Estimated by a model fitted to DFT

Crystal  Symmetry  Case  Functional  Result
alpha-Al2O3  -  substitutional Be on the Al sublattice paired with an O atom at an interstitial site  ML-predicted HSE06  binding energy of the +2 complex 1.21 eV
wurtzite GaN  -  nearest-neighbor pair of a F_i interstitial and sulfur at a nitrogen site  ML-predicted HSE06  binding energy associated with S_N(+1) + F_i(+1) → S_N–F_i(+2) -0.28 eV
m-HfO2  -  substitutional B on the Hf site and P substituting for Hf on neighbouring sites  surrogate HSE06  pair binding energy (B_Hf(+2) + P_Hf(+1) → B_Hf–P_Hf(+3)) 0.82 eV
diamond cubic Si  -  Au_Si-Co_i complex  ML-estimated HSE06  binding energy for E_F pinned at mid-gap 0.93 eV
cubic In2O3  -  nearest-neighbor pair of a Te_O substitution and Be in place of one In atom  ML-estimated HSE06  charge-conserving binding energy for Be_In(+1) + Te_O(+4) → Be_In–Te_O(+5) 4.09 eV
β-Ga2O3  C2/m  Sb_Ga-O_i complex  ML-estimated HSE06  fixed-charge binding energy (q = 0) 2.29 eV
rutile GeO2  -  Y_Ge substitutional defect as a nearest neighbour of one Sr atom in place of a host Ge atom  estimated HSE06  binding energy, neutral complex from neutral partners 1.17 eV
zinc-blende InP  F-43m  beryllium substituting for indium next to a F_P substitution  estimated HSE06  association energy for Be_In(-1) + F_P(+2) → Be_In–F_P(+1) 1.13 eV
cubic Y2O3  -  substitutional C on the Y site in the first coordination shell of Zr occupying one Y site  ML-HSE06  defect-pair binding energy for C_Y(+3) + Zr_Y(+1) → C_Y–Zr_Y(+4) -0.15 eV
hexagonal BN  -  substitutional Se on the N site with a single O atom replacing N as its nearest neighbour  estimated HSE06  energy released by the reaction O_N(+1) + Se_N(+1) → O_N–Se_N(+2) -0.95 eV
wurtzite AlN  -  Mn in place of one Al atom next to an extra, interstitial Li atom  estimated HSE06  fixed-charge binding energy for Mn_Al(-1) + Li_i(+1) → Mn_Al–Li_i(0) 0.9 eV
InGaZnO4  P2/m  Sn substituting for Ga next to a Ti atom occupying a Zn site, an ordered alloy  ML-HSE06  binding energy (positive if they attract) (Sn_Ga(+1) + Ti_Zn(+2) → Sn_Ga–Ti_Zn(+3)) -0.6 eV